Learned estimates of DFT results for possibly hypothetical materials.

ML-r2SCAN run on monoclinic La₃Ti₄Tl₄ (space group Cc, monoclinic) finished: resistivity times mean free path = 74 ×10⁻¹⁶ Ω m²
ML-r2SCAN run on cubic Hf₂AlInB₄Sb₂ (space group F4̄3m, cubic) finished: net moment = 0.000 μB/atom